A fitted model's guesses for real and hypothetical materials.

Calculations on Mg diffusion via vacancies in Mg2PoO4 (Fd-3m, No. 227) (ion charge: 2, path: the easiest) with ML-r²SCAN on a learned potential's paths yield a migration barrier of 1.3 eV.

Calculations on O diffusion via vacancies in Hf3SnO8 (P-1, No. 2) (ion charge: -2, path: the easiest) with ML-r²SCAN on a learned potential's paths yield a migration barrier of 0.9 eV.